Provenance: each value below was estimated by a machine-learned model emulating the named method, and none was calculated or measured. Some random noise has been added.

The estimated hybrid DFT (HSE06) binding energy for neutral defects (energy cost of separating the pair) for the Ba<sub>W</sub>–V<sub>S</sub> pair in 2H-tungsten(IV) sulfide (P6<sub>3</sub>/mmc) is 3.4 eV.
[estimated DFT (r2SCAN)] The energy of segregation (dopant at the optimal interface site minus dopant in the semiconductor) for tellurium substituting for Si where CaGe (CrB type) meets Si(001) (remark: an idealized interface) is -2.92 eV.
Within estimated hybrid DFT (HSE06), the complex binding energy for neutral defects (isolated defects minus complex) for the Ta_i-Nb_i associate in zinc-blende ZnSe comes to about 2.3 eV.
The estimated hybrid DFT (HSE06) value of the binding energy (positive if they attract) (between neutral defects) for a defect pair of zirconium on a lattice site and niobium on a lattice site (Zr(Si)–Nb(Si)) in Si is 2.7 eV.
We consider substitutional tin on the Ge site at the Ge(111) face beneath a layer of Ag (fcc) (remark: an idealized interface), for which the estimated DFT (r2SCAN) segregation energy is 0.2 eV.
Note that the estimated hybrid DFT (HSE06) pairing energy (neutral defects, positive if bound) for a Hf–Ag defect pair (Hf$_{\mathrm{Si}}$–Ag$_{\mathrm{i}}$) in Si-I is 2.22 eV.
For a defect pair of an interstitial Cr atom and an interstitial vanadium atom in diamond-cubic Ge, the estimated hybrid DFT (HSE06) binding energy (positive if they attract) (between neutral defects) is 2.3 eV.
Based on estimated DFT (r2SCAN), the segregation energy (final minus initial energy as the dopant leaves the semiconductor interior for the best interface site) for an interstitial zinc atom located at the Ge(001)/ZrGe2 boundary (remark: an idealized interface) is estimated at -2.1 eV.
The binding energy (positive if they attract) (between neutral defects) obtained with estimated hybrid DFT (HSE06) for a vacancy of Si next to Br on Ge's site in zinc-blende SiGe (F-43m, an ordered alloy) is about 2.78 eV.
For indium substituting for silicon adjacent to ruthenium substituting for germanium in zinc-blende SiGe (chemically ordered alloy), estimated hybrid DFT (HSE06) gives the binding energy Eb (energy released on pairing) for neutral pair from neutral constituents as -0.22 eV.
Next is zirconium incorporated on the silicon sublattice next to silver incorporated on the germanium sublattice in zinc-blende Si0.5Ge0.5 (atomically ordered alloy), where estimated hybrid DFT (HSE06) puts the binding energy for neutral pair from neutral constituents (isolated defects minus complex) at about 1.1 eV.
Estimated DFT (r2SCAN) interface segregation energy (lowest-energy interface site minus semiconductor bulk site) for a substitutional aluminum atom at the plane of contact between Ru and Si(110) (remark: an idealized interface): -1.5 eV.
